Estimated by a model fitted to DFT

| Compound | Space group | System | Method | Charge-neutral pair binding energy [eV] |
|---|---|---|---|---|
| monoclinic HfO2 | P21/c | first-neighbour pair formed by substitutional Al on the Hf site and the Cr interstitial | surrogate HSE06 | 4.05 |